Neural-network predictions for known or invented materials.

tetragonal Sc2Mg2Hf in I4/mmm, No. 139; ML-r2SCAN meta-GGA; plasma frequency: 3.15 eV
Hf3ZrN in Pm-3m; ML-r2SCAN meta-GGA; plasma energy in r2SCAN: 4.31 eV
trigonal TiV3In2C2 in P3m1, No. 156; ML-r2SCAN meta-GGA; plasma frequency: 2.68 eV
cubic ReCoRuSi in F-43m, No. 216; ML-r2SCAN meta-GGA; plasma frequency: 2.72 eV
HfZr20Al12Zn4Pd3 in P4/mmm; ML-r2SCAN meta-GGA; plasma frequency: 2.59 eV
tetragonal Ga2Si6Pt in I4/mmm, No. 139; ML-r2SCAN meta-GGA; plasma frequency: 4.26 eV
Fe2Rh2Cu3 in P2/m; ML-r2SCAN meta-GGA; plasma frequency: 4.62 eV
trigonal Zr3Mg8Al in P-31m, No. 162; ML-r2SCAN meta-GGA; plasma frequency: 2.90 eV